{"formula": "LaMg₆Ge₂ (001) surface", "sg": "P4/mmm, #123", "xc": "ML-r²SCAN", "workfunction [eV]": 3.02}